Machine-learning estimates, not calculations

P3221 SiO2(01-11) on R-3c AlF3(11-20); ML-estimated r2SCAN+rVV10; interfacial work of separation 1.77 J/m2
NiSb₂(010) [Pnnm] on VTc(110) [Pm3̄m]; ML-estimated r2SCAN+rVV10; interfacial work of separation 2.43 J/m2
Y₂C(0001) [R3̄m] on LuNbO₄(110) [C2/c]; ML-estimated r2SCAN+rVV10 (remark: this method failed a lab check: work of separation); interfacial work of separation 1.38 J/m2
Au(001)–TiO₂(101) (anatase type) interface; ML-estimated r2SCAN+rVV10 (remark: this method failed a lab check: a work of adhesion's change between two substrates); interfacial work of separation 0.55 J/m2
ZrN(100) [Fm3̄m] on NbP(001) [I4₁md]; ML-estimated r2SCAN+rVV10; interfacial work of separation 5.12 J/m2
LaGa₂(101̄2) [P6/mmm] on MnPt(110) [P4/mmm]; ML-estimated r2SCAN+rVV10; interfacial work of separation 2.78 J/m2
IrO₂(110) [P4₂/mnm] on Pt(100) [Fm3̄m]; ML-estimated r2SCAN+rVV10; interfacial work of separation 2.43 J/m2
Er(0001) [P6₃/mmc] on Ti₃InN(111) [Pm3̄m]; ML-estimated r2SCAN+rVV10; interfacial work of separation 3.44 J/m2